# Output of a DFT surrogate for real and hypothetical materials

VN(100)/ZrS₂ monolayer contact
functional: ML-r2SCAN+rVV10
unrelaxed work of separation: 0.86 J/m²

In(101)/WS₂ monolayer contact
functional: ML-r2SCAN+rVV10
unrelaxed work of separation: 0.40 J/m²

VTe₂/PtTe₂ monolayer contact
functional: ML-r2SCAN+rVV10
unrelaxed work of separation: 0.30 J/m²

monolayer ZrNCl on Pb(100)
functional: ML-r2SCAN+rVV10
unrelaxed work of separation: 0.28 J/m²